Rough figures, taken from calculations and perturbed at random.

For the aluminum antimonide/In0.4375Ga0.5625As0.5Sb0.5 heterojunction on AlSb(001), the CBO (In0.4375Ga0.5625As0.5Sb0.5 relative to AlSb) at the approximate HSE06 with spin–orbit coupling level of theory is -1.01 eV.
The value we adopt for the approximate r2SCAN charge-state transition level (−/3−) referenced to the VBM of the Sr_Zr–H_i center in monoclinic ZrO2 is about 3.83 eV.
If approximate HSE06 is used for Hf diffusing interstitially in 4H-SiC (net charge +4), the resulting ΔEm for migration in the (0 0 1) plane is 2.8 eV.
The approximate HSE06 functional places the energy of the highest saddle point for an impurity jump for V_Cd-mediated Be_Cd diffusion in CdTe (doubly negative) (remark: The lowest form's or the saddle's largest moves, in the smaller cell and then in HSE06, add up to over 0.8 Å, so HSE06's value is less sure) at 1.16 eV.
In this work, the VBO (Al0.9375Ga0.0625P relative to GaAs) for the Al0.9375Ga0.0625P/gallium arsenide heterojunction on AlP0.875Sb0.125(110) at the approximate HSE06 with spin–orbit coupling level is -0.97 eV.
Result for the V_O–V_O center in cubic Sc2O3 (Ia-3), approximate HSE06 level, charge-state transition level (3+/2+) referenced to the VBM: about 3.39 eV.
For substitutional Tl on Ge or Si sites at the Ge/Si(110) interface (0.8×10¹⁴ per cm²), the segregation energy relative to bulk silicon expected from approximate r2SCAN is about -0.27 eV.
Going by approximate HSE06, the association energy for (V_Sn-V_Sn)′′′′ formed from V_Sn′′ + V_Sn′′ (energy released on pairing) for the V_Sn–V_Sn center in α-SnO (remark: v_Sn–v_Sn(-4) may not be converged) should be -0.28 eV.
For reference, the approximate r2SCAN+rVV10 with HSE06 band edges electron injection barrier for a tantalum disilicide (10-10) contact to HgCdO2(100) (remark: this method failed a lab check: a barrier's change between two metals on one substrate) is -0.2 eV.
For hexagonal molybdenum disulfide (0001) on a Ca3GeO(011) substrate, approximate r2SCAN+rVV10 with HSE06 band edges gives the VBO (MoS2 relative to Ca3GeO) as about -0.91 eV.
The entry for the Ta_Hf–H_i center in monoclinic HfO2 records the approximate r2SCAN charge-state transition level (0/−) referenced to the VBM as 4.0 eV.
Our approximate r2SCAN estimate of the metastable charge-state transition level (0/−) referenced to the VBM for the N_Se–V_Se center in ZnSe is about 0.97 eV.
Going by approximate r2SCAN+rVV10, the work of separation for YPd3(111) covered by Hf2Te(100) should be about 2.41 J m⁻².
Within approximate r2SCAN, the upper limit on E_mig for 3D diffusion for Pt diffusing interstitially in θ-Al2O3 (net charge 0) comes to about 3.35 eV.
The approximate r2SCAN result for the vacancy formation energy (Evf) of V_Rh-mediated Cu_Rh diffusion in Rh is about 2.07 eV.
